# Predictions of a model fitted to DFT (not simulated directly)

KBiMnCl6 in P1 | ML-HSE | predicted band gap: 4.4 eV
amorphous Ge64Ba27Mo5Hf4 oxide | ML-r²SCAN (remark: a learned potential made the glass) | static dielectric constant: 10
Ho2MgGe2 in P4/mbm, (100) surface | ML-RPBE | adsorption energy of CO by RPBE: -1.2 eV
NiAl(110)/Li2O(111) stack | ML-r2SCAN+rVV10 with HSE06 band edges | electron barrier: 5.3 eV
Ba4MgInPt2Au2 in Pc | ML-r²SCAN | shear modulus: 15 GPa
InAs0.4375P0.5625/In0.25Ga0.75As0.25Sb0.75 on InP(001) | ML-HSE06 with spin–orbit coupling (remark: this method failed a lab check) | hole barrier from the first layer into the second: -0.9 eV
SrMo4Re2Se8 in P-1, (1-10) surface | ML-r²SCAN | ionization potential: 4.7 eV
nitrogen in aluminum at 400 K | ML-r²SCAN | free energy of segregation to grain boundaries: -0.4 eV